Neural-network predictions for real and hypothetical materials:

ML-r2SCAN+rVV10 with HSE06 band edges gives CuAu(101) on AlF3(01−12) (rhombohedral trifluoride structure) an electron barrier of 2.21 eV.
ML-DFT-r2SCAN gives the Mo₂TcSi (211) surface (space group P4₂/mmc) a work function of 4.37 eV.
ML-DFT-r2SCAN gives Hf6NiAl2 (space group P-62m) an estimated band gap of 0.00 eV.
ML-DFT-r2SCAN predicts that VCoSi on ZnTe(110) has an interface energy of 1.93 J/m².
ML-r2SCAN+rVV10 predicts that amorphous Ca–Si–Y–O–N (24.9 at.% Ca, 15.2 at.% Si, 6 at.% Y, 33.5 at.% O and 20.5 at.% N) (remark: a learned potential made the glass) has a density of 3.28 g/cm³.
ML-DFT-HSE06 gives the AlLaO₄ (010) surface (space group C2/c) (from the bulk band edges) an ionization potential of 6.81 eV.
ML-r2SCAN+rVV10 gives amorphous Hf₂₅.₃Al₈Zr₁.₄O₆₅.₃ (remark: a learned potential made the glass) a Young's modulus of 154 GPa.
ML-DFT-r2SCAN gives Bi in Co at 450 K a free energy of segregation to grain boundaries of -1.07 eV.
ML-DFT-r2SCAN predicts that amorphous W₁₄.₃P₁₂.₂O₇₃.₅ (remark: a learned potential made the glass) has a static dielectric constant of 8.5.
an ML model of the study of adsorption in HSE06+D4 (starting from r2SCAN's structures) gives the Na₅ReO₆ (101) surface (space group C2/m) an adsorption energy of CO by HSE06+D4 of -0.94 eV.
ML-r2SCAN+D3 predicts that amorphous GaGeTeS (atomic ratio Ga:Ge:Te:S = 18:12:47:23) (remark: a learned potential made the glass) has a formation energy of -0.23 eV/atom.
ML-r2SCAN with HSE06's shift gives amorphous Si52Hf37Al11 oxide (remark: a learned potential made the glass; this method failed a lab check) an estimated Tauc gap of 6.10 eV.
ML-r2SCAN+rVV10 gives R-3m Sr3P2O8(0001) on F-43m GaAs(110) (remark: this method failed a lab check) a work of separation of 0.26 J/m².
ML-r2SCAN with hybrid band edges gives the a-Ga₀.₈Hf₀.₂O₁.₃₇N₀.₁₅/ML MoTe₂ interface (remark: a learned potential made the glass; this method failed a lab check) an electron barrier of 0.16 eV.
ML-r2SCAN+rVV10 gives CsBGeO₄ (space group P1̄) a mean electron mass of 0.51 electron masses.
ML-r2SCAN+rVV10 gives cubic TbNiSb (100) with a hexagonal PbI₂ (0001) [4H polytype] overlayer (remark: this method failed a lab check) a work of separation of 0.74 J/m².
ML-DFT-r2SCAN predicts that Li₉Ta₃Fe₄SnPt₃ (space group Cmcm) has a plasma frequency of 2.13 eV.
ML-r2SCAN+rVV10 predicts that amorphous silicon aluminum phosphorus oxide (Si0.83Al0.09P0.08O1.995) (remark: a learned potential made the glass) has a density of 2.26 g/cm³.
ML-DFT-r2SCAN gives amorphous Si₂₀.₆Ta₆.₆Y₆O₆₆.₈ (remark: a learned potential made the glass) an estimated gap with tail states of 4.10 eV.
ML-DFT-r2SCAN gives K₄ZrAg₇Bi₃S₇ (space group P6̄m2) a resistivity at 300 K of 50 μΩ cm.
ML-DFT-r2SCAN predicts that Mg₁₀Ga₂B₂S₁₅ (space group C2/m) has a hole mass of 3.5 m_e.
ML-r2SCAN+rVV10 gives Sr₃PbSe₄ (space group Pm3̄m) an energy of formation of -1.95 eV per atom.
ML-DFT-r2SCAN gives CaPrPt2Ge4 (space group Amm2) (remark: 4f levels left out) an estimated band gap of 0.00 eV.
ML-DFT-r2SCAN gives Li2BeB15H23 (space group P-1) an energy of formation of -0.20 eV per atom.